| compound | space group | functional | ε(0) |
|---|---|---|---|
| CaBr₂·H₂O | Pnma | ML-r²SCAN | 8 |
| F14 Na5 P3 | Cccm | ML-r2SCAN+U and HSE06 | 5.2 |
| Ba3 La9 N1 O15 | Pm | ML-r2SCAN+U, with HSE06's ε∞ | 31 |
| Sc4P2O9 | P-3c1 | ML-r2SCAN+U and HSE06 | 14 |
| As2 Fe4 O9 | P321 | ML-HSE06 | 11 |
| Ca1 Mo1 O6 Te1 | P4̄2₁m | ML-r²SCAN | 18 |
| Cu4 Ge1 Li3 S8 Se2 Ta2 | P1̄ | ML-r2SCAN+rVV10, with PBEsol+U's ε∞ | 8 |
| Al2 Mg1 N4 Zr1 | Pc | ML-r²SCAN | 11 |
| Hg1 S8 Sn7 | P422 | ML-r2SCAN and r2SCAN+rVV10 | 52 |
| Ba2PdZrO6 | P21/c | ML-r²SCAN | 28 |
| Ge1 S8 V4 | F4̄3m | ML-r2SCAN+U and PBEsol+U | 14 |
| La2 Mn1 O4 | P1̄ | ML-PBEsol+U | 23 |
| Cd1 Fe2 S1 Se3 Si1 | Cm | ML-HSE06 | 10 |
| Ra1 Sb1 | P6̄2m | ML-r2SCAN and r2SCAN+rVV10 | 13 |
| C₄H₁₀BN₃ | P2₁/c | ML-r²SCAN | 3.7 |
| Ga4 N3 P1 | Pmm2 | ML-r2SCAN and r2SCAN+rVV10 | 11 |